Estimated by a model fitted to DFT

- film of YCu5(11-21) on HfB2(0001): ML-estimated r2SCAN+rVV10 W_sep 4.1 J/m^2
- P-3c1 Mg4Ta2O9(0001) on P-3m1 Sm2O2S(0001): ML-estimated r2SCAN+rVV10 W_sep 1.1 J/m^2
- film of Rb2O(111) on ZnSe(111)A: ML-estimated r2SCAN+rVV10 W_sep 0.4 J/m^2
- film of Pt3Ge(211) on Nb2GaC(0001): ML-estimated r2SCAN+rVV10 W_sep 5.1 J/m^2
- film of Y5Si3(10-10) on TaB2(10-11): ML-estimated r2SCAN+rVV10 W_sep 3.2 J/m^2
- film of Au(111) on LaNi2(100): ML-estimated r2SCAN+rVV10 W_sep 2.9 J/m^2
- film of La2O2Te(102) on K2MgH4(001): ML-estimated r2SCAN+rVV10 W_sep 0.4 J/m^2
- film of Hf(10-11) on Cs(110): ML-estimated r2SCAN+rVV10 W_sep 0.8 J/m^2